Learned estimates of DFT results for possibly hypothetical materials (not simulated directly).

With ML-DFT-r2SCAN, we obtain for the (10-14) face of GaLuO3 (space group R-3c) a γ_surf of 1.3 J m-2.